Approximate values from a learned model (not simulated directly):

Within ML-r²SCAN, MgAlPO in P2, No. 3 (at 300 kelvin) is found to have a lattice thermal diffusivity αL of 9 mm²/s.

Pt5TiBi in P4/mmm, No. 123 was studied in ML-r²SCAN, where its L* value equals 84.

S53Si30Se17 glass was studied in ML-r2SCAN+rVV10 (remark: a learned potential made the glass), where its average bond distance equals 2.18 Å.

Rb3Al2ScTe6 in C2/m, No. 12 was studied in ML-r2SCAN shifted to the HSE06 gap + SOC, where its predicted onset–gap separation (E_onset − E_gap) equals 0.33 eV.